Learned estimates of DFT results (not calculations)

Q: What does ML-r²SCAN give for Bi3 Cl1 O7 W1 (Cmcm)?
A: The magnetic moment is 0.000 μB/atom.

Q: What does ML-r²SCAN give for La2IrPtGa4 intermetallic (Amm2)?
A: The absorption of a small sphere in water (400 to 700 nm) is 16.5 μm²/μm³.